Zr4RhP (Pnma) was studied in ML-r2SCAN, where its modulus of rigidity equals 53 GPa. Within ML-r2SCAN with HSE06 band edges, Hf₂Au/InAlAs₂(110) (remark: this method failed a lab check) is found to have an n-type barrier height of 0.4 eV. La4Co3O10 (P21/c) was studied in ML-r2SCAN+U, where its estimated band gap equals 0.0 eV. titanium nitride/zinc telluride (001) was studied in ML-r2SCAN, where its areal energy density of the interface equals 1.5 J m⁻². RaTeO₃ (P3̄m1, no. 164) was studied in ML-r2SCAN, where its electronic part of the relative permittivity at the r²SCAN level equals 3.7. Within ML-r2SCAN+rVV10, the hexagonal Ti₂AlC(0001)/tetragonal dimolybdenum nitride (101) interface (remark: this method failed a lab check) is found to have a work of separation of 4.9 J m⁻². Within an ML model of the study of a defect (r2SCAN, against HSE06's band edges), a vacant O site in xenotime-type ErAsO₄ (remark: further charges may be stable) is found to have a formation energy of the defect with the Fermi level at mid-gap, under growth conditions that favour it of 0.8 eV. the (131) Li₃Nb₂VO₆ surface (C2/m, no. 12) was studied in ML-RPBE, where its energy of hydrogen adsorption with the revised Perdew–Burke–Ernzerhof (RPBE) functional equals -0.2 eV. amorphous SiO₂/HfO₂ with a mixed-oxide dipole layer (75% Sn, 25% Dy) was studied in ML-r2SCAN (remark: a learned potential made the glass; this method failed a lab check; the HfO2 is largely crystalline), where its ΔVth equals -0.10 V. Co₅Pt (P6̄2m, no. 189) was studied in ML-PBEsol, where its electron-phonon resistivity at 300 K equals 4.2 μΩ-cm. Si₂₃.₄Al₉.₇La₄.₁O₅₃.₄N₉.₄ glass was studied in ML-r2SCAN+rVV10 (remark: a learned potential made the glass), where its volumetric mass density equals 3.1 g/cm³. Within ML-r2SCAN with HSE06 band edges, YIn on Si(001), with segregated Ir (remark: this method failed a lab check) is found to have an n-type barrier height of 0.2 eV. the (112̄0) In₃SeBr₇ surface (P3m1, no. 156) was studied in ML-r2SCAN+rVV10, where its surface energy equals 0.3 J m⁻². Within ML-r2SCAN, the (10-10) surface of AgSnTi2Se6 (P-31m) is found to have a work function Φ of 5.3 eV. tungsten aluminum lanthanum magnesium oxide glass (W₀.₄₂Al₀.₂₈La₀.₁₈Mg₀.₁₂O₂.₀₇) was studied in ML-r2SCAN (remark: a learned potential made the glass), where its εs equals 11. A neutral vacant S site in In₃RhS₆ (Fdd2, no. 43) (S-rich) was studied in ML-HSE06+D3, where its E_f equals 2.1 eV.